Machine-learning estimates, not calculations

We ran ML-r²SCAN+rVV10 on lithium peroxide (0001) with a SiGe(110) overlayer and found that its W_sep is 0.73 J/m2.

When barium ditelluride (112) with a sodium hydride (100) overlayer is calculated with ML-r²SCAN+rVV10, the W_sep is 0.37 J/m2.

When rubidium calcium fluoride (110) with a LuMg(100) overlayer is calculated with ML-r²SCAN+rVV10 (remark: this method failed a lab check: work of separation), the W_sep is 1.23 J/m2.

We ran ML-r²SCAN+rVV10 on barium hydride chloride (001) with a silver thioarsenite (11-20) overlayer and found that its W_sep is 0.32 J/m2.